Estimates for ideal, clean interfaces

Pr (0001) (P6$_3$/mmc) on Si (100) (Fd$\bar{3}$m) by ML-predicted r2SCAN+rVV10 (remark: this method failed a lab check: work of separation) -> work of separation 2.78 J/m²